Machine-learning estimates, not calculations

the Ta2AlC (0001)/Rb2Se (111) interface was studied in ML-predicted r²SCAN+rVV10 (remark: this method failed a lab check: work of separation), where its work of separation equals 0.44 J/m².

Fd-3m CoAl2O4(111) on P63/mmc K3P(10-10) was studied in ML-predicted r²SCAN+rVV10, where its work of separation equals 1.41 J/m².

Al(001) on Ta2B(101) (CuAl2 structure) was studied in ML-predicted r²SCAN+rVV10 (remark: this method has passed no lab check, and failed one on pairs that react), where its work of separation equals 4.05 J/m².

Within ML-predicted r²SCAN+rVV10, the Ti2O (01-11)/Ta3B2 (100) interface is found to have a work of separation of 3.72 J/m².